Values estimated by a neural network for real and hypothetical materials (not simulated directly)

Calculations on Mo(110) in contact with TaSi2(0001) with ML-r2SCAN+rVV10 (remark: this method failed a lab check) yield an interfacial work of adhesion (bounded above by 2γ of the metal) of 5 J m-2.
With ML-r²SCAN, we obtain for rhombohedral BaNi4P2 (space group R-3m) an ε2^inter(1.5 eV) of 17.
With ML-r²SCAN, we obtain for gallogermanate bromide sodalite (Na4Ga3Ge3O12Br) a density of states effective mass of holes of 32 mₑ.
With ML-r²SCAN, we obtain for orthorhombic La2CoZn5 (space group Cmcm) a product of resistivity and mean free path of 26 ×10⁻¹⁶ Ω m².